Machine-learning estimates for materials that may not exist.

CeFe4P12 (C2), (001) facet / ML-r2SCAN / valence band maximum below the vacuum level: 4.65 eV
KC4O2N2H3S (C2/m) / ML-r2SCAN / hole eff. mass: 4.7 m₀
B2P3H36C24O (I-4) / ML-HSE06 / predicted band gap Eg: 2.57 eV
Zn(0001) deposited on B-type pentoxide-type Nb2O5(110) / ML-r2SCAN+rVV10 with HSE06 band edges / ΦBn: 0.90 eV